The numbers that follow are not calculations or measurements: all are machine-learned estimates of what the specified method would give. Some random noise has been added.

Question: For Ag(001)/PtCoO2(01-12) with oxygen at a dose of 8.1e14 cm^-2 between film and substrate (remark: this method has passed no lab check, and failed one on pairs that react), what is the relaxed interfacial work of separation in ML-r2SCAN+rVV10? Answer: 1.74 J/m2.
The value we adopt for the ML-hybrid DFT (HSE06) complex binding energy (neutral defects, > 0 is attractive) of a defect pair of a Bi-on-Ce substitution and H at an interstitial site in ceria (CeO2) (Fm-3m) is 1.4 eV.
If you need the binding energy (positive if they attract) (between neutral defects) for the As_{Mg}–Znᵢ pair in MgO (magnesia), ML-hybrid DFT (HSE06) gives about 4.56 eV.
The ML-hybrid DFT (HSE06) stepwise interstitial binding energy for the defect in Si made by adding the zirconium interstitial to a vacant site bordered by four In in substitutional positions (remark: all defects neutral) is 0.7 eV.
Result for the Y2Au (relaxed from COD 2018284)/Ge(001) interface with interstitial hafnium (remark: an idealized interface), ML-DFT (r2SCAN) level, best-site segregation energy (interface minus semiconductor interior): about -1.76 eV.
Q: What is the ML-hybrid DFT (HSE06) binding energy (cost of moving the two defects far apart, all species neutral) for substitutional fluorine on the Mo site and one sulfur atom adsorbed on the sheet on neighbouring sites in monolayer MoTe2? A: 2.0 eV.
ML-DFT (r2SCAN) predicts the segregation energy (negative when the best interface site is more stable than a site inside the semiconductor) for boron on a host lattice site at the junction of Sn and Si(110) (remark: an idealized interface) to be -0.6 eV.
ML-hybrid DFT (HSE06) predicts the vacancy-dopant cluster binding energy (amount by which the neutral cluster lies below all its isolated neutral parts) for a monovacancy with one As and three Te substituted in its first shell in Si-I to be 10.3 eV.
This section concerns interstitial B next to interstitial S in hexagonal La2O3 (P-3m1), whose binding energy of the complex (neutral defects, positive = bound) in ML-hybrid DFT (HSE06) is 5.8 eV.
In ML-DFT (r2SCAN), the dopant segregation energy (best interface site relative to the semiconductor interior, negative if the interface is preferred) associated with arsenic occupying one Si site at the interface of Si(111) with an overlayer of Mo3Ga (relaxed from COD 4003990) (remark: an idealized interface) is -0.7 eV.
Applied to interstitial Cu next to interstitial F in anatase TiO2 (I41/amd), ML-hybrid DFT (HSE06) gives the binding energy of the complex (neutral pair from neutral constituents, positive if bound) as 2.9 eV.
The segregation energy (best interface site versus semiconductor bulk, negative values favour pile-up) obtained with ML-DFT (r2SCAN) for the scandium interstitial at the boundary between Ge(111) and a film of Pt (remark: an idealized interface) is about -3.66 eV.
